This document contains no calculations or measurements, only machine-learned estimates of what each named method would give. Some random noise has been added.

In the ML-HSE06 description of an Au–Mn defect pair (Au_i–Mn_i) in zinc blende SiGe (No. 216, alloy with ordered site occupancy), the binding energy (positive if they attract) (between neutral defects) is 0.9 eV.
The table lists the ML-r2SCAN segregation energy per atom (most stable interface position minus a position inside the semiconductor) for an extra nitrogen atom between lattice sites at the interface of AuGa (relaxed from COD 9008926) on Ge (110) (remark: an idealized interface) as about -1.94 eV.
This section concerns the RuAl (110)/Si<sub>3</sub>N<sub>4</sub> (10-10) (β-silicon nitride structure) boundary decorated with sulfur at a dose of 6.3e14 cm^-2 (remark: not checked against measurements), whose work of adhesion (energy per area to part the interface into relaxed surfaces, leaving the impurity where the energy is lower) in ML-r2SCAN is 0.29 J m⁻².
System: interstitial Fe next to interstitial S in diamond cubic Si (Fd-3m); functional: ML-HSE06; binding energy (positive if they attract) (between neutral defects): about 1.33 eV.
[ML-r2SCAN+rVV10] The work of separation (relaxed separated slabs minus the joined interface, per unit area, with the impurity on its preferred side) for an overlayer of Pd (111) on SrSnO<sub>3</sub> (001) (orthorhombic perovskite type) with sulfur impurities at 3.3e14 cm⁻² at the buried interface (remark: this method failed a lab check: a work of adhesion's change between two substrates) is 0.9 J m⁻².
With exchange and correlation described by ML-HSE06, the complex binding energy for neutral defects (isolated defects minus complex) for the Fe–Ag complex (Fe_i–Ag_Si) in diamond cubic Si is 1.9 eV.
